Output of a DFT surrogate for materials that may not exist (not calculations):

According to ML-HSE06 with spin–orbit coupling, an In0.125Ga0.875As0.6875P0.3125/Ge0.71875Si0.28125 heterostructure, strained to Ge (110) (remark: this method failed a lab check) has a valence band discontinuity ΔEv (positive if higher in In0.125Ga0.875As0.6875P0.3125) of -0.5 eV. According to ML-DFT-r2SCAN, Ce5Ga3Cu15As3Pd18 [Immm, #71] has an ωp of 2.6 eV. At the ML-DFT-r2SCAN level, TiCo2Zn [I4/mmm, #139] shows a rigidity modulus of 85 GPa. According to ML-DFT-r2SCAN, PbSiTeO6 [P312, #149] has an estimated energy gap of 3.1 eV. According to ML-DFT-r2SCAN, La2P [Pnma] has an αV/3 at 300 K of 11 10⁻⁶/K. According to ML-DFT-r2SCAN, the (001) surface of GdLu2Al5O12 [I41/acd] has a surface energy γ of 1.8 J/m². According to ML-r2SCAN+rVV10, amorphous Nb2O5/BaO/La2O3-doped HfO2 (10.9 mol% Nb2O5, 6.9 mol% BaO and 4 mol% La2O3) (remark: a learned potential made the glass) has a density of 7.9 g/cm³. At the ML-r2SCAN with HSE06 band edges level, lanthanum pentanickel/gallium arsenide (110) (remark: this method failed a lab check) shows an n-type Schottky barrier of 0.6 eV.